A fitted model's guesses for real and hypothetical materials (not calculations):

| Formula | Symmetry | Case | Functional | Remark | Result |
|---|---|---|---|---|---|
| hexagonal Ag2BaInLa3NiS9 | P63 | S vacancy diffusion, ion charge: -2, path: the easiest | ML-r2SCAN on a learned potential's paths | - | migration barrier Em 0.88 eV |
| orthorhombic Ba2Se4Si | Pnma | - | ML-r2SCAN | - | effective mass of a hole (m*h) 0.91 m0 |
| KH(100) [Fm-3m]/CuAlTe2(110) [I-42d] stack | - | - | ML-r2SCAN+rVV10 | this method failed a lab check | separation work 0.47 J m⁻² |
| Rh3Sn2S2 | R-3m | (10-11) surface | ML-r2SCAN | - | vacuum work function 4.70 eV |
| monoclinic ordered Sc0.125Al0.875N | Cm | - | ML-r2SCAN+rVV10 | - | effective mass of a hole (m*h) 2.67 m0 |
| Hg0.4375Mg0.5625S0.4375Te0.5625/InP1−xSbx (x = 0.4375) heterostructure, strained to InP (001) | - | - | ML-HSE06 with spin–orbit coupling | this method failed a lab check | conduction band offset of InP0.5625Sb0.4375 with respect to Hg0.4375Mg0.5625S0.4375Te0.5625 0.00 eV |
| glassy 58WO3-28ZrO2-14SiO2 (mol%) | - | - | ML-r2SCAN with HSE06's shift | a learned potential made the glass; this method failed a lab check | estimated Tauc gap 4.24 eV |
| c-BN(110)–PdAs2 interface | - | - | ML-r2SCAN with HSE06 band edges | this method failed a lab check | n-type SBH 2.79 eV |